| Compound | Functional | Remark | Unrelaxed Wad [J/m²] |
|---|---|---|---|
| a-SiO2/TiZn interface | ML-r²SCAN | a learned potential made the glass | 1.09 |
| a-HfO2/Hf3Ga interface | ML-r²SCAN | a learned potential made the glass | 3.44 |
| a-ZrO2/Mo3Ca interface | ML-r²SCAN | a learned potential made the glass | 2.91 |
| a-SiO2/crystalline Cd interface | ML-r²SCAN | a learned potential made the glass | 0.04 |
| V3Co on amorphous SiO2 | ML-r²SCAN | a learned potential made the glass | 2.06 |
| a-HfO2/HfY interface | ML-r²SCAN | a learned potential made the glass | 3.65 |
| crystalline MoNb on amorphous HfO2 with 7 O/nm² between them | ML-r²SCAN | a learned potential made the glass | 2.72 |
| a-HfO2/Be3Bi interface | ML-r²SCAN | a learned potential made the glass | 2.09 |
| a-ZrO2/Lu3Tc interface, with 4.5 interfacial O atoms per nm² | ML-r²SCAN | a learned potential made the glass | 4.50 |
| a-ZrO2/Nb3Ga interface | ML-r²SCAN | a learned potential made the glass | 2.36 |
| W3Ta on amorphous Al2O3 with 7 O/nm² between them | ML-r²SCAN | a learned potential made the glass | 1.95 |
| a-HfO2/crystalline Ti3Ca interface | ML-r²SCAN | a learned potential made the glass | 4.02 |